1. orthorhombic ordered CdTe0.25Se0.75 (space group No. 25), Ba_Cd center, growth conditions most conducive to defect formation: ML-r²SCAN+rVV10 with HSE06 band edges (remark: further charges may be stable) defect formation energy with EF halfway between the VBM and CBM 1.38 eV
2. tetragonal CrRh6Pt (space group No. 123): ML-r2SCAN resistivity ρ at 300 K 12.3 uOhm cm
3. I4/mmm In(110) on R3m GeTe(11-20): ML-r²SCAN+rVV10 (remark: this method failed a lab check) W_sep 0.70 J/m2
4. orthorhombic NaNiPO4 (sodium nickel orthophosphate) (space group No. 62): ML-r²SCAN+U conduction-band effective mass 15.2 m₀
5. Pb (111)–TiO2 (101) (anatase type) interface: ML-r²SCAN+rVV10 with HSE06 band edges n-type Schottky barrier 0.17 eV
6. a-Si0.65Ba0.25Mg0.1O1.65: ML-r²SCAN+rVV10 (remark: a learned potential made the glass) formation energy per atom (E_form) -3.10 eV/atom
7. BeTi on amorphous HfSiO4: ML-r2SCAN (remark: a learned potential made the glass; this method failed a lab check) EWF 3.90 eV
8. hexagonal Ni4S3 (space group No. 176), (0001)-oriented surface: ML-RPBE DFT-RPBE adsorption energy E_ads of H -0.08 eV
9. orthorhombic Mg6Ru3Pt2RhAu6 (space group No. 42), (001)-oriented surface: ML-r2SCAN surface energy per unit area 1.08 J/m2
10. tetragonal MgCdGe2As4 (space group No. 82), V_Ge center: ML-r²SCAN with HSE06 band edges (remark: further charges may be stable) (+1/0) CTL above the VBM 0.23 eV
11. GaCuAgB2PdSe2 (space group P1): ML-HSE06 predicted energy band gap 0.07 eV
12. tetragonal Ba4Sc2Ti2O11 (space group No. 123), (101)-oriented surface: ML-r2SCAN surface energy per unit area 1.01 J/m2
13. Sc4C2SBr (space group P-6m2): ML-rev-vdW-DF2 predicted energy band gap 0.00 eV
14. Ce6Al38Si9Ni16Ge3Ir6 (space group Cm): ML-r2SCAN predicted energy band gap 0.00 eV
15. orthorhombic Ta2NbCr2W4 (space group No. 21): ML-r2SCAN ħω_p 5.25 eV
16. monoclinic Tl6CuH2BrCl8 (space group No. 8), temperature: 300: ML-r2SCAN isotopically pure average lattice thermal conductivity at 300 K (r2SCAN, BTE) 0.291 W/m-K
17. rhombohedral BaTiO3 (11-20)/BaAg5 (0001) stack: ML-r²SCAN+rVV10 (remark: this method failed a lab check) W_sep 1.03 J/m2
18. a-Zr0.55Si0.45O2: ML-r²SCAN+rVV10 (remark: a learned potential made the glass) formation energy per atom (E_form) -3.31 eV/atom
19. tetragonal La5Ni2Si (space group No. 140): ML-r2SCAN incompressibility 48.3 GPa
20. triclinic Rb3Ra2WReSiO12 (space group No. 2): ML-r²SCAN0 (remark: without LO-TO splitting) highest Γ-point phonon frequency 1048 1/cm
21. crystalline Ti3Mo/amorphous ZrO2 gate stack: ML-r2SCAN (remark: a learned potential made the glass; this method failed a lab check) EWF 3.60 eV
22. Be5TeS4 (space group R3m): ML-r2SCAN ion-clamped dielectric constant (r²SCAN) 5.42
23. a-SiO2/a-HfO2 interface with Sr–Hg oxide interlayer (cation ratio 50:50): ML-r2SCAN (remark: a learned potential made the glass; this method failed a lab check; the HfO2 is largely crystalline) ΔVth -1.059 V
24. Hf (10-11)/BPO4 (100) stack: ML-r²SCAN+rVV10 (remark: this method failed a lab check) W_sep 1.67 J/m2
25. monoclinic AlReO4 (space group No. 14): ML-r2SCAN E_form -2.35 eV/atom
26. W3La/amorphous HfO2 gate stack, with 4.5 O/nm² at the interface: ML-r2SCAN (remark: a learned potential made the glass; this method failed a lab check) EWF 3.45 eV
27. PdTe5 (space group P-3m1): ML-r²SCAN+rVV10 predicted energy band gap 0.00 eV
28. rhombohedral TeAs3 (space group No. 166): ML-r²SCAN+rVV10 E_form 0.10 eV/atom
29. ScAu in contact with BeTe (001): ML-r²SCAN with HSE06 band edges (remark: this method failed a lab check) n-type Schottky barrier 1.36 eV
30. trigonal Zr6CO2 (space group No. 162), (20-21)-oriented surface: ML-r2SCAN surface energy per unit area 1.74 J/m2
31. rhombohedral Na2CuGa2 (space group No. 166), (0001)-oriented surface: ML-r2SCAN surface energy per unit area 0.20 J/m2
32. AuCu3 in contact with O-terminated diamond (111): ML-r2SCAN interfacial energy σ -1.43 J/m2